crystal  symmetry  system  method  remark  result
BaCoReO6  P312  -  ML-r²SCAN+U  -  spacing between the uppermost valence band and the next one of like spin 0.14 eV
Mn₁₃Ge₂  P1̄  -  ML-DFT-PBEsol  -  site magnetic moment (max.) 1.5 Bohr magnetons
UNiO4  I41/amd  -  ML-DFT-HSE06  -  refractive index 2.3
HfNi₂Ag₂Ru₂Rh  F4̄3m  -  ML-DFT-r2SCAN  -  spectral reflectance R(λ) at 650 nm 66 %
Sr₂MnS₃F₂  Pnma  -  ML-DFT-r2SCAN  -  ∂Eg/∂p -1 meV/GPa
Te₂O₃F₂  P1̄  S on the F site  ML-DD-RSH-CAM  further charges may be stable  Ec − ε(+/0) 3.4 eV
Zn₂In₂O₅  C2/m  -  ML-DFT-r2SCAN  -  stabilisation energy of the hole polaron 230 meV
RaNBi₂  I4/mmm  -  ML-r²SCAN+rVV10  -  average volume per atom 31 Å3/atom